Surrogate-model predictions

Formula, Symmetry, Case, Method, Remark, Result
HfSiO4, I41/amd, Mg on Hf's site next to Y on Si's site, ML-predicted hybrid DFT (HSE06), -, E_bind (positive if bound) for Mg_Hf′ + Y_Si^× ⇌ (Mg_Hf–Y_Si)′ 1.39 eV
GaP, -, Mn_Ga-H_i pair, ML-hybrid DFT (HSE06), -, E_bind (positive if bound) for neutral defects 2.06 eV
orthorhombic HfO2, "Pca21, orthorhombic", Lu_Hf-Ta_Hf pair, surrogate hybrid DFT (HSE06), shallow levels aren't counted, trap level Et − Ev (−1/−2) 5.35 eV
4H-SiC, -, B_Si-Sc_C pair, ML-predicted hybrid DFT (HSE06), -, E_bind (positive if bound) for EF at midgap 1.85 eV
tetragonal ZrO2, -, "vacancy-mediated I diffusion on the O sublattice, q=+3", estimated DFT (r2SCAN), -, migration barrier 2.21 eV
β-Ga2O3, -, I_O-Na_Ga pair, ML-hybrid DFT (HSE06), shallow levels aren't counted, trap level Et − Ev (+4/+1) 1.05 eV
fluorite-type CaF2, -, "Pd interstitial migration, q=+1", ML-predicted DFT (r2SCAN), -, migration barrier 1.68 eV
sinoite (Si2N2O), -, B_Si-Se_N pair, estimated hybrid DFT (HSE06), -, E_bind (positive if bound) for B_Si′ + Se_N′ ⇌ (B_Si–Se_N)′′ -0.22 eV
bixbyite In2O3, "Ia-3, cubic", Re_In-Zr_In pair, ML-hybrid DFT (HSE06), -, E_bind (positive if bound) for Re_In^• + Zr_In^• ⇌ (Re_In–Zr_In)^•• -0.27 eV
GaAs, -, Cu_Ga-Co_i pair, ML-hybrid DFT (HSE06), -, E_bind (positive if bound) for Cu_Ga′ + Co_i^• ⇌ (Cu_Ga–Co_i)^× 0.63 eV
rutile GeO2, P42/mnm, Zr on Ge's site next to a vacancy of Ge, ML-predicted hybrid DFT (HSE06), shallow levels aren't counted, trap level Et − Ev (−1/−2) 1.79 eV
monoclinic ordered Hf0.5Zr0.5O2, "Pc, monoclinic", "Cr_i-N_i pair, long-range-ordered alloy", surrogate hybrid DFT (HSE06), -, E_bind (positive if bound) for Cr_i′ + N_i′ ⇌ (Cr_i–N_i)′′ 0.38 eV
monoclinic ZnGaInO4, "P2/m, monoclinic", "Nb_Zn-P_O pair, long-range-ordered alloy", ML-hybrid DFT (HSE06), -, E_bind (positive if bound) for neutral defects 1.72 eV
bixbyite Sc2O3, -, "vacancy-mediated Y diffusion on the Sc sublattice, q=-3", ML-predicted DFT (r2SCAN), -, migration barrier 2.84 eV
beta-Si3N4, -, O_N-Mn_i pair, ML-predicted hybrid DFT (HSE06), -, E_bind (positive if bound) for EF at midgap 0.36 eV
rutile (TiO2), -, Ga_Ti-Zn_Ti pair, ML-predicted hybrid DFT (HSE06), shallow levels aren't counted, trap level Et − Ev (0/−1) 0.5 eV
Si, -, substitutional S complexed with a vanadium interstitial defect, ML-predicted hybrid DFT (HSE06), -, E_bind (positive if bound) for S_Si^× + vanadium_i^× ⇌ (S_Si–vanadium_i)^× 1.65 eV
garnet Al5Y3O12, -, "vacancy-mediated Se diffusion on the O sublattice, q=0", ML-estimated DFT (r2SCAN), -, migration barrier 3.82 eV
theta-Al2O3, -, S_O-v_Al pair, surrogate hybrid DFT (HSE06), shallow levels aren't counted, trap level Et − Ev (0/−1) 2.45 eV
cubic C, "Fd-3m, cubic", Co_i-Ni_i pair, ML-hybrid DFT (HSE06), shallow levels aren't counted, trap level Et − Ev (+1/0) 2.98 eV
wurtzite ZnO, P63mc, Sr on Zn's site next to interstitial Ni, ML-hybrid DFT (HSE06), -, E_bind (positive if bound) for EF at midgap 0.07 eV
α-quartz SiO2, -, As_O-N_O pair, ML-predicted hybrid DFT (HSE06), -, E_bind (positive if bound) for As_O^•• + N_O^• ⇌ (As_O–N_O)^••• 2.23 eV
h-BN, P63/mmc, Br on N's site next to Li on B's site, ML-hybrid DFT (HSE06), -, E_bind (positive if bound) for neutral defects 6.83 eV
CdTe, -, "P interstitial migration, q=-1", ML-predicted DFT (r2SCAN), -, migration barrier 0.71 eV